These calculated values have been blurred a little, so none is exact

With approximate HSE06, we obtain for a nearest-neighbor pair of N in place of one O atom and Mg at an Al site in alpha-Al2O3 in R-3c a E(0/-1) − E_VBM of 1.34 eV.